Output of a DFT surrogate for materials that may not exist:

AlZn2AgTe4 in No. 121, H at the Te position (HTe) by ML-hybrid DFT (HSE06) (remark: further charges may be stable) => charge-state transition level (0/-) referenced to the VBM 0.57 eV
UB4H16 (131) in No. 63 by ML-r2SCAN+rVV10 => specific surface energy 0.25 J m⁻²